MgIr3B (P-62m), (11-20) surface; ML-r2SCAN+rVV10; work function 4.68 eV
R3m InSe(0001) on P-3m1 CaZn2P2(0001); ML-r2SCAN+rVV10 (remark: this method failed a lab check); W_sep 0.39 J/m²
P63/mmc Dy (10-11)/P42/mnm SnO2 (100) Schottky contact; ML-r2SCAN+rVV10 with HSE06 band edges (remark: this method failed a lab check; 4f levels left out); Ec − EF at the interface -0.70 eV
fcc Cu, In at infinite dilution; ML-DFT-r2SCAN; E_sol relative to the pure solute element 0.38 eV
P (Cmce), dilute Ru solute; ML-r2SCAN+rVV10; E_sol relative to the pure solute element 0.59 eV
Ca(H2CrO4)2(HCrO4)2 (P21/c, monoclinic); ML-DFT-HSE06; predicted electronic band gap 4.05 eV
Y3TaMo20W16 (P4/mmm); ML-DFT-r2SCAN; modulus of elasticity in shear 116 GPa
intermetallic Co10Ni2Pt5 (P21/c, monoclinic); ML-DFT-r2SCAN; room-temperature resistivity 7.8 μΩ-cm
Ta-P-Sn metallic glass (17 at.% P and 16 at.% Sn, balance Ta); ML-DFT-r2SCAN (remark: a learned potential made the glass); energy of formation from the elements -0.13 eV/atom
amorphous Ge24As15Se61; ML-r2SCAN+rVV10 (remark: a learned potential made the glass); mass density 4.24 g/cm^3
niobium bismuth lead selenide (Nb3Bi6Pb3Se16) (R3, rhombohedral); ML-r2SCAN+rVV10; bulk modulus K 34.3 GPa
lanthanum iridium palladium silicide (La2IrPd3Si4) (P-4m2, tetragonal), (2 0 1) face; ML-DFT-r2SCAN; r²SCAN ΔE_ads(H) -0.58 eV